Machine-learning estimates, not calculations

ML-estimated r2SCAN+rVV10 predicts that orthorhombic AlGaN<sub>2</sub>(010) [wurtzite (10-10)] grown on hexagonal BaAgSb(10-12) has a separation work of 1.38 J m⁻².
ML-estimated r2SCAN+rVV10 gives hexagonal Ru(0001) grown on orthorhombic PtF<sub>4</sub>(100) (remark: this method failed a lab check: work of separation) a separation work of 2.13 J m⁻².